All results below come from a machine-learned surrogate that estimates what the named method would give; none is a calculation or measurement. Some random noise has been added.

For a single AlC3V defect in Si (Fd-3m), the total neutral-cluster binding energy at the ML-HSE06 level of theory is 2.4 eV.
For a system consisting of the nearest-neighbour pair of substitutional Y on the Ge site and O on the Ge sublattice in SiGe, ordered as zinc blende (the real alloy is random), the ML-HSE06 binding energy (energy released when two neutral defects form a neutral pair) is 3.7 eV.
We report the ML-HSE06 interstitial-to-cluster binding energy for Ge (Fd-3m) containing the Ag interstitial attached to the vacancy-centred C2V cluster (remark: all defects neutral) as 4.1 eV.
The pair binding energy (energy of the isolated neutral defects minus that of the neutral pair) for a single Ni atom replacing Si adjacent to Co on the Ge sublattice in SiGe (F-43m), according to ML-HSE06, is 0.2 eV.
We report the ML-HSE06 neutral complex binding energy for a defect pair in SiGe with the Ru_Si substitutional defect next to a single F interstitial as 0.87 eV.
When the Zr interstitial next to a single Ga atom replacing Si in silicon is treated with ML-HSE06, the pair binding energy (energy of the isolated neutral defects minus that of the neutral pair) is 2.0 eV.
Turning to a complex of one vacancy and three Zn on adjoining lattice sites in Si after capturing interstitial Ta (remark: all defects neutral), the ML-HSE06 interstitial-to-cluster binding energy amounts to 2.3 eV.
The ML-HSE06 number for the capture energy (drop in energy on adding one neutral interstitial to the neutral cluster) of the defect in Si (Fd-3m) made by adding interstitial Sc to a cluster of four Al substituted next to a vacancy is 1.4 eV.
Based on ML-HSE06, the neutral complex binding energy for the Fe_Ge substitutional defect paired with H at a site normally held by Si at nearest-neighbour distance in SiGe, ordered as zinc blende (the real alloy is random) is estimated at 1.5 eV.
When the Co_i defect attached to the vacancy-centred Se4V cluster in germanium is treated with ML-HSE06, the incremental binding energy (separate cluster and interstitial minus the combined complex, all neutral) is 1.01 eV.
With ML-HSE06, the pair stabilization energy (energy saved by combining two neutral defects into a neutral complex) for a single Co atom replacing Ge and one Mg atom in place of a host Ge atom in adjacent positions in the germanium lattice is 0.7 eV.
For a system consisting of a substitutional Ta atom and H substituting for Ge on neighbouring sites in Ge (Fd-3m), the ML-HSE06 association energy (energy released on pairing, with all species neutral) is about 2.3 eV.
This section concerns SiGe (F-43m) containing As occupying one Ge site and one Ta atom in place of a host Ge atom as nearest neighbours, whose pair dissociation energy (energy needed to split the neutral pair into isolated neutral defects) in ML-HSE06 is about 0.64 eV.
For the capture energy (drop in energy on adding one neutral interstitial to the neutral cluster) of a complex of one vacancy and two In on adjoining lattice sites in Ge with the Mn interstitial attached, ML-HSE06 yields about 2.1 eV.
This section concerns P on a host lattice site adjacent to interstitial N in germanium (remark: all defects neutral), whose binding energy in ML-HSE06 is about 1.9 eV.
Method: ML-HSE06; property: total cluster binding energy; structure: the dopant-decorated vacancy ZnGe3V in silicon (remark: all defects neutral); value: 3.29 eV.
